Estimates from a network trained on simulations for materials that may not exist:

[ML-DFT (r2SCAN)] A15 Mo, isolated Nb impurity: heat of solution with respect to the pure elemental solute = -0.07 eV